Surrogate-model predictions

formula, method, remark, work of separation [J/m²]
tetragonal HfH2(112) on a hexagonal Hf(10-11) substrate, ML-predicted r²SCAN+rVV10, -, 2.9
Pm-3n Mo3Si(111) on P63/mmc GaS(0001), ML-predicted r²SCAN+rVV10, this method failed a lab check: work of separation, 1.3
cubic NbN(100) on a tetragonal RuO2(100) substrate, ML-predicted r²SCAN+rVV10, -, 3.4
P63/mmc MoS2(0001) on P63/mmc InGaO3(0001), ML-predicted r²SCAN+rVV10, -, 0.3
cubic Ta3Al2C(100) on a cubic K2SnCl6(100) substrate, ML-predicted r²SCAN+rVV10, this method failed a lab check: work of separation, 1.3
hexagonal Zr2InN(10-10) on a rhombohedral KSmS2(10-14) substrate, ML-predicted r²SCAN+rVV10, this method failed a lab check: work of separation, 0.7
rhombohedral Cr2O3(0001) on a rhombohedral TeO3(0001) substrate, ML-predicted r²SCAN+rVV10, -, 1.5
I-42m V3S(101) on Im-3m Nb(111), ML-predicted r²SCAN+rVV10, -, 3.9
tetragonal Cu2CdGeTe4(110) on a cubic NbRuSb(110) substrate, ML-predicted r²SCAN+rVV10, -, 1.6
Cmcm Fe3Al2Si4(010) on Cmcm FeAl6(100), ML-predicted r²SCAN+rVV10, -, 2.9
cubic HfRu(110) on an orthorhombic Pd3Te2(010) substrate, ML-predicted r²SCAN+rVV10, -, 3
cubic ErMg(110) on a tetragonal CaZnF4(001) substrate, ML-predicted r²SCAN+rVV10, this method failed a lab check: work of separation, 2.4
trigonal Ta2N(10-10) on a tetragonal W5Si3(101) substrate, ML-predicted r²SCAN+rVV10, -, 5
Ce(001)/Sr-ended SrHfO3(101) interface, ML-predicted r²SCAN+rVV10, this method failed a lab check: a work of adhesion's change between two substrates, 1.3
orthorhombic CrB4(001) on a cubic Pd(100) substrate, ML-predicted r²SCAN+rVV10, -, 4.5
tetragonal TaAs(001) on an orthorhombic V3B4(001) substrate, ML-predicted r²SCAN+rVV10, -, 4.9